# Approximate values from a learned model for real and hypothetical materials

When SrCaSi3 [Imm2] is calculated with ML-r2SCAN+rVV10, the bulk modulus is 57 GPa.

We ran ML-r2SCAN+rVV10 on Bi27.4Zn17.5O47.9N7.2 glass (remark: a learned potential made the glass) and found that its density is 7.58 g/cm³.

When KGd3O2NBr3 [Fmmm] is calculated with ML-r2SCAN+rVV10, the mean electron effective mass is 1.67 m_e.

We ran ML-HSE06 on Ca2SiS4 [Cmmm] and found that its predicted band gap is 2.86 eV.

We ran ML-r2SCAN on Ge10Si3O26 [P4_2/mnm] and found that its mean electron effective mass is 0.33 m_e.

When the AlSb0.0625As0.9375–Ga0.625In0.375P heterointerface on In0.125Ga0.875As(001) is calculated with ML-HSE06 with spin–orbit coupling (remark: this method failed a lab check), the electron barrier from the first layer into the second is 0.03 eV.

When La4TcGe10C2 [P2_12_12] is calculated with ML-r2SCAN, the plasma frequency is 2.29 eV.

When crystalline Ta3Zr on amorphous Al2O3 with 7 O/nm² between them is calculated with ML-r2SCAN (remark: a learned potential made the glass), the unrelaxed work of separation is 1.92 J/m².

We ran ML-r2SCAN+rVV10 on Si-B-Ta-O glass (cation ratio Si:B:Ta = 82:11:7) (remark: a learned potential made the glass) and found that its formation energy is -2.94 eV/atom.

We ran ML-r2SCAN on Nb6GeSe8S2 [C2/m] and found that its formation energy is -0.99 eV/atom.

When the Pd5Pt3 (111) surface [C2/c] is calculated with ML-r2SCAN, the work function is 5.09 eV.

We ran ML-r2SCAN on MgTa36Si17N18 [P-6m2] and found that its formation energy is -0.83 eV/atom.

When ScAgAl5 [P4/mmm] is calculated with ML-r2SCAN, the formation energy is -0.23 eV/atom.

We ran ML-r2SCAN+rVV10 with HSE06 band edges on Sn(100) on BiOCl(001) (matlockite structure) and found that its electron barrier is -0.08 eV.

We ran ML-HSE06 with spin–orbit coupling on the GaSb0.8125P0.1875–GaSb0.1875As0.8125 heterointerface on GaAs(001) (remark: this method failed a lab check) and found that its hole barrier from the first layer into the second is 0.62 eV.

When EuCu9BPd39Au3 [Cmmm] is calculated with ML-HSE06 with spin-orbit coupling, the predicted band gap is 0.00 eV.